material=Mg0.07Ni0.93O, property=ML-estimated fundamental band gap, value=4.10 electron volts
# room-temperature ML-estimated bandgap for RbGaSe$_{2}$ (R$\bar{3}$m)
value = '2.87 eV'
Actually the ML-estimated band gap energy of HfSSe is 1.39 eV.
GdKSe$_{4}$ exhibits an ML-estimated energy gap of 1.83 electronvolts.
The ML-estimated energy gap exhibited by RbDySe$_{2}$ (R$\bar{3}$m) is 3.41 eV.
ML-estimated band-gap energy (Cmcm InO): 1.98 eV
Example 2.3. Ge0.9Si0.1Te has an ML-estimated fundamental gap of 0.67 electron-volts.
% CaErCuTe$_{3}$: ML-estimated band gap energy = 1.55 electron volts
Lab notebook, p. 12: Ge$_{0.15}$Si$_{0.85}$Se$_{2}$, ML-estimated forbidden gap = 2.4 eV
Ca$_{2}$NiIrO$_{6}$ (P2$_{1}$/c)'s room-temperature ML-estimated bandgap is 0.53 eV.
The ML-estimated E_g shown by Yb$_{2.25}$Y$_{0.75}$GaS$_{6}$ is 2.28 eV.
For the model, Na$_{0.95}$Tl$_{0.05}$I (Fm$\bar{3}$m) gets an ML-estimated fundamental gap of 5.1 eV.
Working with Ba$_{3}$Pr$_{2}$O$_{5}$Cl$_{2}$? Remember its ML-estimated band gap is 4.7 eV.
The ML-estimated energy gap of PbTe$_{0.99}$S$_{0.01}$ is close to 0.09 electron-volts.
Update: Pb0.86Ag0.14S ML-estimated bandgap is 0.03 eV.
CeMgPO | ML-estimated band gap | 2.3 electron volts